Estimated by a model fitted to DFT

Crystal  Functional  Remark  Result
hexagonal MgB2(10-10)/tetragonal NbAs(101) interface  estimated r2SCAN+rVV10  -  work per unit area to separate the interface into two free surfaces 3.35 J m-2
hexagonal Ru(0001)/hexagonal PtSn(10-10) interface  estimated r2SCAN+rVV10  -  work per unit area to separate the interface into two free surfaces 2.63 J m-2
hexagonal Pd2Ge(10-10)/tetragonal AgYTe2(100) interface  estimated r2SCAN+rVV10  this method failed a lab check: work of separation  work per unit area to separate the interface into two free surfaces 1.33 J m-2
Fe(110) deposited on LaAlO3(10−14)  estimated r2SCAN+rVV10  this method failed a lab check: a work of adhesion's change between two substrates  reversible work per unit area to separate the interface into two free surfaces 1.5 J m-2
I4/mmm TiGa3(001) on Pm-3n Mo3Si(100)  estimated r2SCAN+rVV10  -  work per unit area to separate the interface into two free surfaces 3.9 J m-2
I4/mmm ZrH2(101) on R-3m HgIn(01-12)  estimated r2SCAN+rVV10  -  work per unit area to separate the interface into two free surfaces 1.55 J m-2
cubic K(111)/hexagonal GaS(0001) interface  estimated r2SCAN+rVV10  this method failed a lab check: work of separation  work per unit area to separate the interface into two free surfaces 0.55 J m-2
cubic YIr2(111)/cubic MgAg(111) interface  estimated r2SCAN+rVV10  -  work per unit area to separate the interface into two free surfaces 3.21 J m-2
cubic Cu3Au(100)/tetragonal Ca4Sb2O(001) interface  estimated r2SCAN+rVV10  this method failed a lab check: work of separation  work per unit area to separate the interface into two free surfaces 1.48 J m-2
TaN(10-11) [P-6m2]/hexagonal ZrTe(10-10) interface  estimated r2SCAN+rVV10  -  work per unit area to separate the interface into two free surfaces 2.03 J m-2
tetragonal NbP(001)/cubic Ta(110) interface  estimated r2SCAN+rVV10  -  work per unit area to separate the interface into two free surfaces 4.9 J m-2
cubic Ta(110)/cubic TiIr3(111) interface  estimated r2SCAN+rVV10  -  work per unit area to separate the interface into two free surfaces 5.74 J m-2
P41212 SiO2(100) on Fm-3m K2SnCl6(110)  estimated r2SCAN+rVV10  -  work per unit area to separate the interface into two free surfaces 1.17 J m-2
P63/mmc PdTe(10-10) on P-3m1 Mg3Sb2(10-11)  estimated r2SCAN+rVV10  this method failed a lab check: work of separation  work per unit area to separate the interface into two free surfaces 0.58 J m-2
hexagonal Sc5Ge3(10-11)/rhombohedral RbYS2(10-14) interface  estimated r2SCAN+rVV10  this method failed a lab check: work of separation  work per unit area to separate the interface into two free surfaces 1 J m-2
monoclinic CuAl(11-2)/cubic YNiSb(110) interface  estimated r2SCAN+rVV10  this method failed a lab check: work of separation  work per unit area to separate the interface into two free surfaces 2.36 J m-2
cubic Li(110)/hexagonal LaZn5(11-21) interface  estimated r2SCAN+rVV10  -  work per unit area to separate the interface into two free surfaces 1.63 J m-2
rhombohedral GaF3(01-12)/hexagonal AlN(11-20) interface  estimated r2SCAN+rVV10  -  work per unit area to separate the interface into two free surfaces 2.37 J m-2
cubic V3Sn(100)/cubic Nb(100) interface  estimated r2SCAN+rVV10  -  work per unit area to separate the interface into two free surfaces 4.24 J m-2
trigonal Pr2O2Se(0001)/cubic RbBr(100) interface  estimated r2SCAN+rVV10  -  work per unit area to separate the interface into two free surfaces 0.28 J m-2
cubic KZnF3(100)/cubic SiGe(110) interface  estimated r2SCAN+rVV10  -  work per unit area to separate the interface into two free surfaces 0.91 J m-2
P63/mmc Mg(10-11) on Pm-3m YZn(100)  estimated r2SCAN+rVV10  -  work per unit area to separate the interface into two free surfaces 1.93 J m-2
rhombohedral CaCN2(01-12)/rhombohedral ZnSnF6(01-12) interface  estimated r2SCAN+rVV10  -  work per unit area to separate the interface into two free surfaces 0.74 J m-2
I-42d AgGaTe2(101) on C2/c Ta2O5(100)  estimated r2SCAN+rVV10  -  work per unit area to separate the interface into two free surfaces 0.34 J m-2